Output of a DFT surrogate for possibly hypothetical materials:

monoclinic LaNaNbO₆Sc in C2/m, no. 12 by ML-r2SCAN shifted to the HSE06 gap => birefringence at 589 nm 0.030
tetragonal AuCa₈Sb₅ in I4̄, no. 82 by ML-r2SCAN+rVV10 shifted to the HSE06 gap => birefringence at 589 nm 0.32
monoclinic Ge₆Pa₂Rb₃U in C2/m, no. 12 by ML-r2SCAN+rVV10 shifted to the HSE06 gap => birefringence at 589 nm 0.94
tetragonal CuO₁₂SrTa₄ in P4₂/mnm, no. 136 by ML-r2SCAN+U shifted to the HSE06 gap => birefringence at 589 nm 0.052
monoclinic F₃NY₂ in C2/m, no. 12 by ML-r2SCAN+rVV10 shifted to the HSE06 gap => birefringence at 589 nm 0.127
tetragonal ordered Ba₂MgW₀.₆Mo₀.₄O₆ in I4/m, no. 87 by ML-r2SCAN shifted to the HSE06 gap => birefringence at 589 nm 0.0096
orthorhombic S₂Sb₂Te in Pnma, no. 62 by ML-r2SCAN shifted to the HSE06 gap + spin-orbit coupling => birefringence at 589 nm 1.01
tetragonal Ba₈CuO₂₄Sc₄W₃ in I4/mmm, no. 139 by ML-r2SCAN+U => birefringence at 589 nm 0.052
rhombohedral F₆MnSr₂ in R3, no. 146 by ML-r2SCAN+U shifted to the HSE06 gap => birefringence at 589 nm 0.0084
Ra3Ca3In4P8 in P21/m by ML-r2SCAN+rVV10 shifted to the HSE06 gap => birefringence at 589 nm 0.193
triclinic As₂CsH₂InO₈ in P1̄, no. 2 by ML-r2SCAN shifted to the HSE06 gap => birefringence at 589 nm 0.031
trigonal Mg₃MnTe₄ in P3̄m1, no. 164 by ML-r2SCAN shifted to the HSE06 gap => birefringence at 589 nm 0.0230
Mg2P2Se6 in C2/m by ML-r2SCAN shifted to the HSE06 gap => birefringence at 589 nm 0.38
monoclinic Ag₂Br₈RbTlZn₂ in Cm, no. 8 by ML-r2SCAN+U+rVV10 shifted to the HSE06 gap => birefringence at 589 nm 0.051
rhombohedral Br₆GeRb₄ in R3̄c, no. 167 by ML-r2SCAN+rVV10 shifted to the HSE06 gap => birefringence at 589 nm 0.0074
monoclinic AuBaO₂ in C2/m, no. 12 by ML-r2SCAN shifted to the HSE06 gap => birefringence at 589 nm 0.42